Neural-network predictions for known or invented materials

We ran ML-r2SCAN with HSE06 band edges on the LaPt5–O-terminated diamond(110) interface (remark: this method failed a lab check) and found that its electron barrier is 3.55 eV.
When amorphous SiO2/HfO2 with an oxide layer of 75% Ba and 25% Ag is calculated with ML-DFT-r2SCAN (remark: a learned potential made the glass; this method failed a lab check; the HfO2 is largely crystalline), the threshold shift is -1.344 V.
We ran ML-r2SCAN+rVV10 on Rh(100) grown on Sb(0001) (remark: this method failed a lab check) and found that its work of separation is 2.85 J/m².
When YRh5 (F-43m) is calculated with ML-DFT-r2SCAN, the phonon-limited resistivity at 300 K is 43.3 μΩ cm.
When Tb16B4Br23 (Cm) is calculated with ML-r2SCAN+rVV10, the shear modulus is 18.9 GPa.
When Pna21 CdP2(100) on P-421m AgYTe2(001) is calculated with ML-r2SCAN+rVV10 (remark: this method failed a lab check), the work of separation is 0.59 J/m².
We ran ML-DFT-r2SCAN on AlAs5 (P-4n2) (remark: without LO-TO splitting) and found that its highest zone-center phonon is 351 cm⁻¹.
We ran ML-HSE06+SOC on the In0.1875Al0.1875Ga0.625Sb/GaP interface, strained to GaAs0.125Sb0.875 (110) (remark: this method failed a lab check) and found that its electron barrier from the first layer into the second is -0.74 eV.
We ran ML-DFT-HSE06 on K2V2AsSe6 (C2/m) and found that its predicted band gap is 0.54 eV.
We ran ML-r2SCAN+rVV10 with HSE06 band edges on Pt3Sn(111) on monoclinic tungsten trioxide-type WO3(−101) and found that its electron barrier is 0.09 eV.
When amorphous Si63Mo28Na9 oxide is calculated with ML-DFT-r2SCAN (remark: a learned potential made the glass), the static dielectric constant is 5.93.
We ran ML-DFT-HSE06 on In6Ga7BiP14 (R3) and found that its predicted band gap is 0.79 eV.